# Surrogate-model predictions for known or invented materials (not calculations)

ML-DD-RSH-CAM run on tetragonal Sc₄BeGeB₃N₉ [I-4, tetragonal], native N interstitial (remark: further charges may be stable) finished: transition level above valence band (0/-1) = 2.2 eV
ML-HSE06 hybrid DFT run on cubic calcium indate (CaIn₂O₄) [Fd-3m, cubic], Mg dopant on an In site (remark: further charges may be stable) finished: transition level above valence band (0/-1) = 0.7 eV
ML-r2SCAN with HSE06 band edges run on monoclinic SrIn₂Ge₂O₈ [P2₁/c, monoclinic], In-on-Ge antisite (remark: further charges may be stable) finished: transition level above valence band (0/-1) = 1.8 eV
ML-r2SCAN with HSE06 band edges run on trigonal Al₆C₅ [P-3m1, trigonal], Mg dopant on an Al site (remark: further charges may be stable) finished: transition level above valence band (0/-1) = 0.1 eV
ML-DD-RSH-CAM run on cubic calcium nitride fluoride (Ca₂NF) [Fd-3m, cubic], Na dopant on a Ca site (remark: further charges may be stable) finished: transition level above valence band (0/-1) = 1.4 eV
ML-r2SCAN+rVV10 with HSE06 band edges run on Cd3BeSe4 [P-43m], P on Se's site (remark: further charges may be stable) finished: transition level above valence band (0/-1) = 0.7 eV
ML-HSE06 hybrid DFT run on orthorhombic silver indium selenide (AgInSe₂) [Pnnm, orthorhombic], Ag vacancy (remark: further charges may be stable) finished: transition level above valence band (0/-1) = 0.0 eV
ML-HSE06 hybrid DFT run on triclinic MgCdZn₂Si₃As₆S [P1, triclinic], As vacancy (remark: further charges may be stable) finished: transition level above valence band (0/-1) = 0.8 eV
ML-r2SCAN with HSE06 band edges run on CrTiTaO6 [P312], Ti vacancy (remark: further charges may be stable) finished: transition level above valence band (0/-1) = 1.1 eV
ML-r2SCAN with HSE06 band edges run on trigonal Ba₃P₆O₆N₈ [P-3, trigonal], Si dopant on a N site (remark: further charges may be stable) finished: transition level above valence band (0/-1) = 3.1 eV
ML-r2SCAN+rVV10 with HSE06 band edges run on monoclinic ordered ZnTe₀.₅Se₀.₅ [Cm, monoclinic], Ni dopant on a Zn site (remark: further charges may be stable) finished: transition level above valence band (0/-1) = 1.3 eV
ML-r2SCAN with HSE06 band edges run on triclinic Na₂₅ZrNb₇O₃₂ [P1, triclinic], Al dopant on a Na site (remark: further charges may be stable) finished: transition level above valence band (0/-1) = 4.7 eV
ML-r2SCAN with HSE06 band edges run on kesterite Ag₂ZnSiSe₄, F dopant on a Se site (remark: further charges may be stable) finished: transition level above valence band (0/-1) = 1.6 eV
ML-r2SCAN with HSE06 band edges run on orthorhombic Ga₂SiO₅ [Pnma, orthorhombic], Al dopant on a Si site (remark: further charges may be stable) finished: transition level above valence band (0/-1) = 1.6 eV
ML-HSE06 hybrid DFT run on rhombohedral Li₂CdAs₄O₁₂ [R-3, rhombohedral], Mg dopant on a Li site (remark: further charges may be stable) finished: transition level above valence band (0/-1) = 4.3 eV
ML-r2SCAN+rVV10 with HSE06 band edges run on rhombohedral titanium disulfide (TiS₂) [R-3m, rhombohedral], Al dopant on a Ti site (remark: further charges may be stable) finished: transition level above valence band (0/-1) = 0.0 eV